Estimates, from a fitted model

# ML-estimated Debye temperature [kelvin]; ML-estimated formation enthalpy [eV per atom]; ML-estimated modulus of rigidity [GPa]; ML-estimated volume per atom [Å³]; ML-estimated bulk modulus K [GPa]
LuS0.01Mg0.99Cu4: 286 -0.24 44 15.24 100
GeP₂W₅: 354 -0.18 120 14.51 290
SrCo₄Sb₃: 266 -0.29 40 18.77 80
GeNb2Mo: 417 -0.37 100 16.34 210
YV₆Ge₆: 520 -0.46 100 15.26 150
Sr₄Pt₃O₁₀: 335 -1.9 53 13.24 130
C₆H₈AgN₃: 259 0.06 6.3 10.29 12
Fe₂.₃₇₆Zn₀.₂₆₄GeTe₂: 225 -0.18 24 19.55 47